crystal; functional; remark; Schottky barrier height for electrons [eV]
TaAl3/CdS (000-1) metal-semiconductor junction; ML-r2SCAN with HSE06 band edges; this method failed a lab check; 0.07
LaCu2 on GaP(001); ML-r2SCAN with HSE06 band edges; this method failed a lab check; 0.88
Hf2Ni/diamond (111) metal-semiconductor junction; ML-r2SCAN with HSE06 band edges; this method failed a lab check; 4.14
HfOs on β-Ga2O3(100); ML-r2SCAN with HSE06 band edges; this method failed a lab check; 0.11
RhSi/diamond (111) metal-semiconductor junction; ML-r2SCAN with HSE06 band edges; this method failed a lab check; 4.45
Er3Si5/α-Ga2O3 (0001) metal-semiconductor junction; ML-r2SCAN with HSE06 band edges; "this method failed a lab check; 4f levels left out"; -0.04
Er5Si3/Si (001) metal-semiconductor junction, with Mg segregation; ML-r2SCAN with HSE06 band edges; "this method failed a lab check; 4f levels left out"; 0.20
Sc3Si5/O-terminated diamond (111) metal-semiconductor junction; ML-r2SCAN with HSE06 band edges; this method failed a lab check; 3.38
NbPd3/4H-SiC (000-1) metal-semiconductor junction; ML-r2SCAN with HSE06 band edges; this method failed a lab check; 1.18
Ni2In/In2AsP (001) metal-semiconductor junction; ML-r2SCAN with HSE06 band edges; this method failed a lab check; -0.02
La2Sn5 on SiGe(001); ML-r2SCAN with HSE06 band edges; this method failed a lab check; 0.49
Ti3Cu4 on BAs(001); ML-r2SCAN with HSE06 band edges; this method failed a lab check; 1.04